# Approximate values from a learned model for known or invented materials

ordered Sn0.75Si0.25O2 (space group Immm), Sn vacancy (VSn) by ML-r2SCAN with HSE06 band edges (remark: further charges may be stable) → charge-state transition level (+/0) referenced to the VBM 1.20 eV
Eu5Ge4 (space group Cmce), (3 1 0) face by ML-DFT-r2SCAN → work function Φ 3.00 eV
film of orthorhombic Ba2ZnSb2 (010) on orthorhombic tin sesquisulfide (101) by ML-r2SCAN+rVV10 with HSE06 band edges → VBO (Ba2ZnSb2 − Sn2S3) 0.87 eV
C6H4N4S3 (space group P21/c), N vacancy by ML-r2SCAN with HSE06 band edges (remark: further charges may be stable) → charge-state transition level (+/0) referenced to the VBM 0.69 eV
film of antimony (0001) on zinc aluminate (001) by ML-r2SCAN+rVV10 with HSE06 band edges → E_c − E_F at the interface 2.97 eV
Ru (space group P63/mmc), Ga as a dilute alloying solute by ML-DFT-r2SCAN → enthalpy of dissolution of the solute from its elemental form -0.06 eV
La3TeS2 (space group P-3m1) by ML-r2SCAN+rVV10 (remark: without LO-TO splitting) → maximum zone-center phonon frequency (no LO-TO splitting) 259 cm-1
BeHg3S4 (space group Pmn21) by ML-DFT-r2SCAN → hole effective mass 0.89 m_e
SbAg (space group P21/m), (1 0 -1) face by ML-DFT (LDA) → specific surface energy 0.58 J/m2
melt-quenched amorphous Si0.47La0.2Al0.18Y0.15Ox by ML-DFT-r2SCAN (remark: a learned potential made the glass) → predicted E_g (with band tails) 4.51 eV
MoW3Se6O2 (space group P3m1) by ML-r2SCAN+rVV10 → B_0 59 GPa
Li2CN2 (space group I4/mmm), Si on the N site (SiN), at the chemical potential limit most favorable to the defect by ML-r2SCAN with HSE06 band edges (remark: further charges may be stable) → formation energy for E_F in the middle of the band gap 5.24 eV